A fitted model's guesses for real and hypothetical materials (not calculations):

Task: estimate the ML-r²SCAN result for the (10$\bar{1}$4) facet of ZnGeTeO$_6$ (space group R3).
Answer: surface energy per unit area 1.1 J m⁻²

Task: estimate the ML-r²SCAN+rVV10 result for the (2 3 0) facet of sulfur trioxide trimer (space group Pna2$_1$).
Answer: surface energy per unit area 0.1 J m⁻²